Estimates, from a fitted model

For each compound: ML-estimated low-frequency dielectric constant; ML-estimated highest zone-centre phonon frequency [meV]
NbTiSmO$_6$ is 33.5 110
LiBr$_3$ is 6.7 41
CuCr$_{0.96}$Mg$_{0.04}$O$_2$ is 9.1 88
AgTaGeS$_2$F$_6$ is 8.9 93
Sr$_2$YbNbCe$_{0.0108}$Gd$_{0.0072}$O$_{6.04}$ is 29.3 97
WY$_6$S$_{12}$ is 18.1 51
Li$_{0.97}$Na$_{0.03}$GeBO$_4$ is 6.3 130
CoFeMn$_2$O$_6$ is 15.3 83
SrHIO is 7.6 290
BeSiLi$_2$ is 16.5 73
TiFeSbS$_6$ is 43.8 50
NdSiTaO$_6$ is 24.8 130
Rb2Li2SiO4 is 8.0 120
Ta$_4$Eu$_3$Ba$_2$O$_{15}$ is 35.2 97
CaW$_{0.93}$Mo$_{0.07}$O$_4$ is 10.7 110
Ag$_2$TeW$_3$O$_{12}$ (P31c, No. 159) is 21.6 130
NdLuO3 is 24.0 77
MgCs$_2$O$_2$ is 11.7 64
BaGeSi$_3$O$_9$ (P$\bar{6}$c2, No. 188) is 7.5 140
NbSrO$_2$P is 37.3 81
BeNa$_2$BF$_7$ is 5.00 150
CuCa$_3$O$_4$ is 12.8 72
Tl3PO3 is 16.4 100
LiCl$_{0.99}$F$_{0.01}$ (Fm$\bar{3}$m, No. 225) is 11.8 26
Be0.77Mg0.23O is 8.0 120
Rb2Cd2W3O12 is 8.3 120
Ag$_6$C$_6$INO$_3$S is 8.6 240
PrHoO3 is 23.8 75
VYDy₂SO₁₀ is 10.5 140
ordered In$_{0.25}$Ga$_{0.75}$Sb is 16.2 27
Bi$_2$Ba$_2$O$_2$Te$_3$ is 42.9 60
MnEr$_2$S$_4$ is 12.1 41